Surrogate-model predictions

- hexagonal Mg(0001)/hexagonal Ho(101̄0) interface: ML-r²SCAN+rVV10 work per unit area to separate the interface into two free surfaces 1.8 J/m2
- Pm-3m AuZn(110) on I4/mmm TaNi2(110): ML-r²SCAN+rVV10 work per unit area to separate the interface into two free surfaces 3.4 J/m2